Estimates for ideal, clean interfaces

PrHg(111)/TiB₂(0001) interface; ML-predicted r²SCAN+rVV10; W_sep: 3.56 J m⁻²
RbDyO₂(0001)/trigonal La₂O₃(011̄1) interface; ML-predicted r²SCAN+rVV10; W_sep: 0.21 J m⁻²